Machine-learning estimates for materials that may not exist (not simulated directly):

We ran ML-r²SCAN on ordered Zr₀.₄Ti₀.₆Pt₆Au [P2/m, monoclinic] and found that its elastic constant (C44) is 80.1 GPa.
When Ba₃Zr₂CeO₉ [P3̄m1, trigonal] is calculated with ML-r2SCAN shifted to the HSE06 gap, the refractive index at 589 nm is 2.03.
When Y₂Rh₂Sn [P4/mbm, tetragonal] is calculated with ML-r²SCAN, the lowest plasma frequency is 3.33 eV.
We ran ML-r²SCAN on BaAl2SnB5Ir10 [P-3m1] and found that its reflectance (650 nm) is 46.7 %.
When zirconium monoboride (ZrB) [Cmcm, orthorhombic] is calculated with ML-r2SCAN+rVV10, the volume is 13.6 Å³ per atom.
We ran ML-r²SCAN on Mg₈Sb₈Pd₃Rh [Pmmm, orthorhombic] and found that its interband ε2 (1.5 eV) is 13.2.
When NbV2Zn [Fm-3m] is calculated with ML-r²SCAN, the size of the spin polarisation at Fermi level is 0.8 %.
When Cs₂RbCr₁₁S₁₈ [Amm2, orthorhombic] (temperature: 300 K) is calculated with ML-r²SCAN, the lattice thermal diffusivity is 2.68 mm²/s.
When YNiPdIn [F4̄3m, cubic] is calculated with ML-r²SCAN, the mean sound speed is 2.33 km/s.
We ran ML-r²SCAN on Fe4Ag [I4/mmm] and found that its width of hyperbolic range is 0.000 eV.
We ran ML-r2SCAN shifted to the HSE06 gap on Ca₂MgF₆ [P4₂/mnm, tetragonal] and found that its refractive index at 589 nm (across c) is 1.39.
When K2PbGeCl6 [R3] is calculated with ML-r2SCAN+rVV10, the electron mass (in the ab plane) is 1.21 m_e.